Rb₂AgH₃ [No. 15]; ML-r²SCAN+SOC; conduction-band spin splitting Δ_c: 0 meV
Ge₆BSe₂ [No. 189]; ML-DFT (r2SCAN); abs. cross section per particle volume (small sphere in water, 700–1350 nm): 3.0 μm²/μm³
Ti₆GaSb [No. 38]; ML-DFT (r2SCAN); max. plasma freq.: 2.0 eV
a-Co₆₅Si₉B₁₈Nb₈; ML-DFT (r2SCAN) (remark: a learned potential made the glass); average bond length d_avg: 2.45 Å
Mg₃SeO₂ [No. 71], point defect Ce_Mg, growth conditions most conducive to defect formation; ML-r²SCAN with HSE06 band edges (remark: further charges may be stable); formation energy (charge +2, Fermi level at VBM): -1.8 eV
Pd₁₅PtBi₄ [No. 123]; ML-DFT (r2SCAN) (remark: probably metallic, and in good metals electrons carry most of the heat); amorphous limit of the lattice thermal conductivity: 0.64 W m⁻¹ K⁻¹
LuSc₂Tl₃Cr₆O₂₄ [No. 11]; ML-DFT (r2SCAN); ρ_calc: 4.7 g cm⁻³
La₃SnPd₁₂ [No. 123]; ML-DFT (r2SCAN); ε_2 at 633 nm: 20